Machine-learning estimates for possibly hypothetical materials.

Compound & Theory & Remark & E$_{v}$(first layer) - E$_{v}$(second layer) [eV] \\
\hline
Si$_{0.03125}$Ge$_{0.96875}$/Si$_{0.5625}$Ge$_{0.4375}$ heterojunction, pseudomorphic on Si$_{0.75}$Ge$_{0.25}$(110) & ML-HSE06 + SOC & this method failed a lab check & 0.57 \\
AlP$_{0.625}$Sb$_{0.375}$/AlAs heterojunction, pseudomorphic on GaAs(110) & ML-HSE06 + SOC & this method failed a lab check & 0.51 \\